According to ML-r²SCAN+U, BaVSi$_{2}$O$_{6}$ in I4/m, no. 87 has a d(log moment)/d(log volume) of 0.07.
According to ML-r²SCAN, Cu$_{3}$AlO$_{6}$ in Cmmm, no. 65 has a d(log moment)/d(log volume) of 0.05.
According to ML-r²SCAN, Sr$_{2}$CoPt in P4/nmm, no. 129 has a d(log moment)/d(log volume) of 0.17.
According to ML-r²SCAN, SrMg$_{3}$TiAl$_{5}$Ir$_{3}$ in Pmmm, no. 47 has a d(log moment)/d(log volume) of 2.28.
According to ML-r²SCAN+U, Nb$_{5}$Zn$_{2}$Co$_{3}$Bi$_{5}$O$_{30}$ in Cmc2$_{1}$, no. 36 has a d(log moment)/d(log volume) of 0.36.
At the ML-r²SCAN+U level, Cu2BiScO6 in Fm-3m shows a d(log moment)/d(log volume) of 0.35.
According to ML-r²SCAN+rVV10, CrFe2Te6 in C2/m has a d(log moment)/d(log volume) of 0.54.
At the ML-r²SCAN level, Sr5Si2Mo6As10 in Cmm2 shows a d(log moment)/d(log volume) of 2.26.
At the ML-r²SCAN level, CaVRhGe$_{2}$ in I$\bar{4}$m2, no. 119 shows a d(log moment)/d(log volume) of 1.52.
According to ML-r²SCAN+U, SrFeGaO$_{6}$ in P312, no. 149 has a d(log moment)/d(log volume) of 0.42.
According to ML-r²SCAN, Cu$_{3}$Mo$_{3}$AuF$_{21}$ in R3, no. 146 has a d(log moment)/d(log volume) of 0.00.
According to ML-r²SCAN, SrYNiS3 in P3m1 has a d(log moment)/d(log volume) of 0.30.